ML-r2SCAN+rVV10 gives the (111) surface of SrY2Se2S2 (space group P2/m) an E_vac − E_VBM of 5.42 eV.
ML-r2SCAN predicts that the (010) surface of Pb2RuO4 (space group P42/mbc) has an E_vac − E_VBM of 3.71 eV.
ML-r2SCAN gives the (10-10) surface of ZnSe (space group P63mc) an E_vac − E_VBM of 5.85 eV.
ML-r2SCAN+U+rVV10 predicts that the (001) surface of Ag2Mg13O16 (space group C2/m) has an E_vac − E_VBM of 6.13 eV.
ML-r2SCAN gives SrBa(SO4)2(1-11) surface (space group P-1) an E_vac − E_VBM of 7.21 eV.
ML-r2SCAN gives the (011) surface of Bi4CdO8 (space group P-1) an E_vac − E_VBM of 4.78 eV.
ML-r2SCAN+rVV10 predicts that the (211) surface of CuGaSnS4 (space group Imma) has an E_vac − E_VBM of 5.59 eV.
ML-r2SCAN+U+rVV10 gives Mo3(PO4)2(011) surface (space group P21/c) an E_vac − E_VBM of 5.39 eV.
ML-r2SCAN gives the (10-11) surface of Sc2BSb3O12 (space group P63/m) an E_vac − E_VBM of 6.99 eV.
ML-r2SCAN+rVV10 predicts that the (011) surface of Rb2TiSe3 (space group Cmcm) has an E_vac − E_VBM of 4.54 eV.
ML-r2SCAN predicts that KTaO3(102) surface (space group P4/mbm) has an E_vac − E_VBM of 6.16 eV.
ML-r2SCAN predicts that the (001) surface of SiAg13Ir3O16 (space group Imm2) has an E_vac − E_VBM of 5.18 eV.